Surrogate-model predictions

| crystal | case | theory | result |
|---|---|---|---|
| monoclinic HfO2 | complex of the nitrogen interstitial and rhenium at the hafnium position (N(i)–Re(Hf)) | ML-estimated hybrid DFT (HSE06) | binding energy (positive if they attract) (Re_Hf(+3) + N_i(+2) → Re_Hf–N_i(+5)) -1.32 eV |
| wurtzite ZnO | complex of nitrogen at the oxygen position and barium at the zinc position (N(O)–Ba(Zn)) | ML-predicted hybrid DFT (HSE06) | binding energy (positive if they attract) (between neutral defects) 0.15 eV |
| baddeleyite (ZrO2) | complex of the zirconium vacancy and lanthanum at the zirconium position (V(Zr)–La(Zr)) | surrogate hybrid DFT (HSE06) | binding energy (positive if they attract) (La_Zr(0) + v_Zr(0) → La_Zr–v_Zr(0)) 1.32 eV |
| cubic In2O3 | complex of the sodium interstitial and lanthanum at the indium position (Na(i)–La(In)) | ML-predicted hybrid DFT (HSE06) | binding energy (positive if they attract) (between neutral defects) 0.08 eV |